ML estimates.

Cr(110)–KCl(110) interface / ML-r2SCAN+rVV10 with HSE06 band edges / electron barrier: 1.65 eV